Approximate values from a learned model for possibly hypothetical materials

| formula | theory | remark | gate threshold voltage shift [V] |
|---|---|---|---|
| amorphous SiO$_{2}$/HfO$_{2}$ gate stack with 75% In–25% Sc oxide dipole layer | ML-r²SCAN | a learned potential made the glass; this method failed a lab check; the HfO2 is largely crystalline | -0.135 |
| amorphous SiO$_{2}$/HfO$_{2}$ gate stack with 75% La–25% Eu oxide dipole layer | ML-r²SCAN | a learned potential made the glass; this method failed a lab check; the HfO2 is largely crystalline | -0.597 |
| amorphous SiO2/HfO2 with an oxide layer of 75% W and 25% In | ML-r²SCAN | a learned potential made the glass; this method failed a lab check; the HfO2 is largely crystalline | -0.209 |
| a-SiO$_{2}$/a-HfO$_{2}$ (Sc oxide layer, 3.6×10¹⁴ cations cm⁻²) | ML-r²SCAN | a learned potential made the glass; this method failed a lab check; the HfO2 is largely crystalline | -0.118 |
| a-SiO$_{2}$/a-HfO$_{2}$ (Ge oxide layer, 10.9×10¹⁴ cations cm⁻²) | ML-r²SCAN | a learned potential made the glass; this method failed a lab check; the HfO2 is largely crystalline | -0.060 |
| amorphous SiO$_{2}$/HfO$_{2}$ gate stack with 50% C–50% W oxide dipole layer | ML-r²SCAN | a learned potential made the glass; this method failed a lab check; the HfO2 is largely crystalline | -0.342 |
| amorphous SiO2/HfO2 with an oxide layer of 50% P and 50% V | ML-r²SCAN | a learned potential made the glass; this method failed a lab check; the HfO2 is largely crystalline | -0.387 |
| amorphous SiO$_{2}$/HfO$_{2}$ gate stack with 75% Nd–25% Ba oxide dipole layer | ML-r²SCAN | a learned potential made the glass; this method failed a lab check; the HfO2 is largely crystalline | -0.848 |
| amorphous SiO$_{2}$/HfO$_{2}$ gate stack with 75% Ti–25% B oxide dipole layer | ML-r²SCAN | a learned potential made the glass; this method failed a lab check; the HfO2 is largely crystalline | -0.097 |
| amorphous SiO$_{2}$/HfO$_{2}$ gate stack with 75% Tb–25% Mg oxide dipole layer | ML-r²SCAN | a learned potential made the glass; this method failed a lab check; the HfO2 is largely crystalline | -0.408 |
| amorphous SiO$_{2}$/HfO$_{2}$ gate stack with 50% Dy–50% Ge oxide dipole layer | ML-r²SCAN | a learned potential made the glass; this method failed a lab check; the HfO2 is largely crystalline | -0.199 |
| amorphous SiO$_{2}$/HfO$_{2}$ gate stack with 75% Ce–25% Sn oxide dipole layer | ML-r²SCAN | a learned potential made the glass; this method failed a lab check; the HfO2 is largely crystalline | -0.416 |